Neural-network predictions for known or invented materials

ML-r²SCAN+rVV10 predicts that monoclinic RbGeS₄ (P2₁/c) has a bulk modulus B of 16 GPa.
ML-r²SCAN+rVV10 gives orthorhombic Ge₄H₁₂AgNSe₅ (Pmm2) a bulk modulus B of 16 GPa.
ML-r²SCAN+U predicts that monoclinic Tl₄Ni₇(PO₄)₆ (Cm) has a bulk modulus B of 90 GPa.
ML-r²SCAN+rVV10 predicts that triclinic C₁₃H₁₅GaN₂ (P-1) has a bulk modulus B of 10 GPa.
ML-r2SCAN predicts that monoclinic Mg₂NiSi₃ (Cm) has a bulk modulus B of 91 GPa.
ML-r2SCAN predicts that Zr2Au (Pnma) has a bulk modulus B of 122 GPa.
ML-r²SCAN+U predicts that trigonal Ti₄CuN₃O₁₅ (P3) has a bulk modulus B of 48 GPa.
ML-r2SCAN gives tetragonal Cu₂Pd₆Pt (I4/mmm) a bulk modulus B of 188 GPa.